SrLa2O4 in Fd-3m, interstitial O, in the growth that favours it most; ML-r2SCAN with HSE06 band edges (remark: further charges may be stable); formation energy with the Fermi level at midgap 0.84 eV
monoclinic Li3Lu8NbO15 in Cc; ML-r²SCAN; formation energy from the elements -3.40 eV/atom
Hf(0001) on TiAl-ended Ti3AlC(001) (antiperovskite structure); ML-r2SCAN+rVV10 (remark: this method failed a lab check); separation work 3.26 J m-2
monoclinic Dy4Hf3Sc4TiIr12 in Pm; ML-r²SCAN; intrinsic resistivity at 300 K 10.1 micro-ohm cm
LaSe/CdS(10-10) Schottky contact; ML-r²SCAN; interface energy E_int -0.87 J m-2
melt-quenched amorphous zirconium aluminum oxide (Al/(Zr+Al) = 0.04); ML-r²SCAN (remark: a learned potential made the glass); DC dielectric constant 23.7
P63mc Ru7B3(0001) on Fm-3m CeO2(111), fit 3; ML-r2SCAN+rVV10 with HSE06 band edges (remark: this method failed a lab check); n-type SBH 0.79 eV
tetragonal Cs2CeS2Cl2 in I4/mmm; ML-r2SCAN+rVV10; effective mass of holes 1.08 m_0
AgPdPaTe3 in Cmcm; ML-r2SCAN+rVV10; effective mass of holes 0.94 m_0
trigonal HfMo2O8 in P-31c, W-for-Mo substitution; an ML model of the study of a defect (r2SCAN+rVV10, against HSE06's band edges) (remark: further charges may be stable); ΔE_f of the defect at midgap under optimal growth conditions for its formation 0.77 eV
melt-quenched amorphous La–Te–S (29 at.% La, 53 at.% Te and 18 at.% S); ML-r2SCAN with HSE06's shift (remark: a learned potential made the glass; this method failed a lab check); predicted E_Tauc 1.44 eV
amorphous Si48Y30Th22 oxide; ML-r²SCAN (remark: a learned potential made the glass); predicted band gap including tail states 4.54 eV